Please note that all values here are machine-learned estimates of the indicated method's results, not actual calculations or measurements. Some random noise has been added.

ML-estimated r2SCAN | an overlayer of Ag(111) on CoSi2(111) with C at 10.5 atoms per nm² at the buried interface (remark: not checked against measurements) | interfacial work of separation | 0.68 J/m^2
ML-estimated r2SCAN+rVV10 predicts the relaxed separation energy per unit area for CoAl(110)/V-terminated VB2(0001) with 14.2 atoms of Cr per square nanometre between film and substrate (remark: this method has passed no lab check, and failed one on pairs that react) to be 4.86 J/m^2.
With exchange and correlation described by ML-estimated HSE06, the neutral-pair binding energy (positive when the pair is more stable than its separate neutral parts) for the first-neighbour pair formed by substitutional Ti on the Mo site and the Br_Se substitutional defect in MoSe2 monolayer is about 2.3 eV.
Density functional theory with ML-estimated r2SCAN puts the relaxed separation work for the Cr(110)/MgO(110) stack with 0.67 ML of Cl between the layers (remark: not checked against measurements) at about 0.3 J/m^2.
For the film-substrate work of separation (including relaxation, with the impurity remaining on the surface where it is more stable) for the Rh(111)-on-tetragonal zirconia-type HfO2(001) interface carrying F impurities at 1.2e15 cm⁻² (remark: this method failed a lab check: a work of adhesion's change between two substrates), the ML-estimated r2SCAN+rVV10 value is about 1.1 J/m^2.
Within ML-estimated HSE06, the binding energy (positive if they attract) (between neutral defects) for Zn on Ge's site next to interstitial Al in diamond-cubic Ge (Fd-3m) comes to about 1.7 eV.
Q: What is the ML-estimated r2SCAN+rVV10 separation energy per unit area (after relaxation, impurity kept on the side that minimizes the energy) for Bi(0001)/W-terminated W2B(001) with N at an areal density of 6.5 nm^-2 between film and substrate (remark: this method has passed no lab check, and failed one on pairs that react)? A: 1.17 J/m^2.
Turning to the TiIr/Ge(001) heterointerface hosting one N atom in place of a host Ge atom (remark: an idealized interface), the ML-estimated r2SCAN dopant segregation energy (best interface site relative to the semiconductor interior, negative if the interface is preferred) amounts to about -1.2 eV.
For reference, the ML-estimated r2SCAN segregation energy per atom (most stable interface position minus a position inside the semiconductor) for Te on the Ge sublattice at an interface site in the a-HfO2/Ge(001) stack (remark: an idealized interface; a learned potential made the glass) is about -0.9 eV.
The ML-estimated HSE06 prediction for the pair binding energy (energy cost of separating the pair) for neutral pair from neutral constituents of Ni on Zn's site next to interstitial Au in ZnTe (F-43m) is about 1.6 eV.
We report the ML-estimated HSE06 binding energy Eb (isolated defects minus complex) for neutral pair from neutral constituents for a pair made of Si-site La and Si-site Pd (LaSi–PdSi) in zinc-blende Si0.5Ge0.5 (F-43m, no. 216, compositionally ordered alloy) as 0.9 eV.
With the ML-estimated HSE06 functional, the binding energy (positive if they attract) (between neutral defects) for the Ba(Ge)–Au(i) complex in Ge works out to 1.9 eV.
Using ML-estimated HSE06, we find that the association energy for neutral defects (positive if bound) for the Pt-Sr pair (Pt_i–Sr_Hf) in hafnium(IV) silicate (No. 141) is 7.0 eV.
Estimated bulk-to-interface transfer energy (dopant energy at the best interface site minus that in the semiconductor) for the F interstitial sitting between the Ti3Rh5 film and the Si(110) surface (remark: an idealized interface) (ML-estimated r2SCAN): -1.48 eV.
Turning to the Bi(0001)/LaB6(111) interface after the addition of 6.7 H atoms per square nanometre (remark: not checked against measurements), the ML-estimated r2SCAN work of adhesion (energy per area to part the interface into relaxed surfaces, leaving the impurity where the energy is lower) amounts to 0.2 J/m^2.
Note on a layer of Ni(111) on a substrate of WO3(010) with C at 9.9 atoms per nm² sandwiched between them (remark: this method failed a lab check: a work of adhesion's change between two substrates): relaxed film-substrate work of separation with ML-estimated r2SCAN+rVV10 is 0.7 J/m^2.
The relaxed separation energy per unit area for the Mg(0001)/B-terminated MgB2(0001) boundary decorated with 12.3 atoms of Cl per square nanometre (remark: this method has passed no lab check, and failed one on pairs that react), according to ML-estimated r2SCAN+rVV10, is about 2.7 J/m^2.
The ML-estimated HSE06 value of the interstitial-to-cluster binding energy for a single Cr interstitial trapped by a vacancy decorated with three C on adjacent substitutional sites in diamond-cubic Ge (Fd-3m) (remark: all defects neutral) is 4.0 eV.
